Machine-learning estimates, not calculations

When one Se atom in place of a host O atom adjacent to interstitial Li in monoclinic HfO2 (P21/c) is calculated with ML-predicted HSE06, the binding energy associated with Se_O(0) + Li_i(+1) → Se_O–Li_i(+1) is 0.16 eV.

When the 1NN complex of the Be interstitial with the Cl_C substitutional defect in 4H-SiC (P63mc) is calculated with ML-HSE06 (remark: shallow levels aren't counted), the transition level above valence band (+5/+3) is 0.43 eV.